Read every value below as a machine-learned estimate of what the stated method would give, not as a calculation or measurement. Some random noise has been added.

We report the ML-r2SCAN interfacial work of separation (both surfaces relaxed, impurity retained by the one that binds it more strongly) for a film of Al (111) on TiSi-terminated Ti5Si3 (0001) with Si at an areal density of 6.3 nm^-2 at the interface (remark: not checked against measurements) as about 1.6 J/m2.
For the E<sub>b</sub> (positive means attraction) for neutral pair from neutral constituents of Mg on Mo's site next to Sr on Mo's site in 2H-MoS2 (P63/mmc), ML-HSE06 yields 0.51 eV.
With the ML-r2SCAN functional, the segregation energy (negative when the best interface site is more stable than a site inside the semiconductor) for In on a host lattice site at the boundary between Si (111) and a film of NbGe2 (remark: an idealized interface) works out to about -1.4 eV.
The ML-r2SCAN data give the interface segregation energy (lowest-energy interface site minus semiconductor bulk site) for the Fe interstitial at the interface of Mo3Si (A15) on Ge (111) (remark: an idealized interface) as -3.53 eV.
This section concerns Cu (111) on ZrN (110) with 3.4e14 atoms/cm² of Ti where the two meet (remark: this method has passed no lab check, and failed one on pairs that react), whose relaxed work of separation in ML-r2SCAN+rVV10 is 2.7 J/m2.
For the interface between Au (111) and O-terminated PdCoO2 (0001) containing S at a dose of 1.3e15 cm^-2 (remark: not checked against measurements), the relaxed film-substrate work of separation at the ML-r2SCAN level of theory is 0.0 J/m2.
At the ML-r2SCAN+rVV10 level, the work of separation after relaxation for a film of Pt (111) on SrF2 (110) with 11.4 Cr atoms per square nanometre at the interface (remark: this method failed a lab check: a work of adhesion's change between two substrates) is about 1.5 J/m2.
We report the ML-r2SCAN segregation energy (final minus initial energy as the dopant leaves the semiconductor interior for the best interface site) for an interstitial Pt atom at the interface between Fe3Si (D03) and SiGe (110) (remark: an idealized interface) as -2.4 eV.
Using ML-r2SCAN, we find that the relaxed work of separation (cost per unit area of detaching the film, with the impurity on the more favourable face) for a film of Cu (111) on Y2O3 (110) with 6.3e14 C atoms per square centimetre at the interface (remark: not checked against measurements) is 1.1 J/m2.
The ML-HSE06 complex binding energy (energy released on pairing) for neutral pair from neutral constituents for Li on Si's site next to S on Si's site in diamond cubic Si (Fd-3m) is about 2.8 eV.
For the Ni_i-Ag_Zn associate in zinc-blende ZnS (F-43m), ML-HSE06 gives the complex binding energy (positive = bound) for neutral defects as about 2.9 eV.
Result for the Al (111)-on-SnO2 (110) interface carrying C at 8.2 atoms per nm² (remark: not checked against measurements), ML-r2SCAN level, interfacial work of separation: about 1.00 J/m2.
